Within ML-r²SCAN+rVV10, a V<sub>Cs</sub><sup>0</sup> center in YCsGeSe<sub>3</sub> in P2<sub>1</sub>/m, #11 (in the cesium-rich limit) is found to have a ΔE<sub>f</sub> of 3.34 eV.
Within ML-DFT (r2SCAN), bismuth scandate (BiScO<sub>3</sub>) in Pnma, #62 is found to have an electronic part of the relative permittivity at the r²SCAN level of 5.79.
Within ML-DFT (r2SCAN), GaNb<sub>2</sub>N in P6<sub>3</sub>/mmc, #194 is found to have an incompressibility of 202 GPa.
Within ML-DFT (r2SCAN), C<sub>10</sub>H<sub>11</sub>NO<sub>2</sub>(011) surface in P2<sub>1</sub>, #4 (from the bulk band edges) is found to have an IP of 5.59 eV.
Within an ML model of a learned potential, amorphous As<sub>32</sub>Ga<sub>26</sub>Se<sub>19</sub>S<sub>16</sub>Ge<sub>7</sub> is found to have a density ρ of 4.35 g/cm³.
Within ML-DFT (r2SCAN), the (0001) surface of In3GaSe4 in P3m1 is found to have an IP of 5.79 eV.
amorphous Se<sub>57</sub>Te<sub>21</sub>Ge<sub>13</sub>Sb<sub>9</sub> was studied in ML-r²SCAN+rVV10 (remark: a learned potential made the glass), where its modulus of elasticity equals 16.1 GPa.
Within ML-DFT (r2SCAN), CoMn<sub>6</sub>Nb<sub>6</sub>Si<sub>4</sub>B in P-62m, #189 is found to have an estimated band gap of 0.00 eV.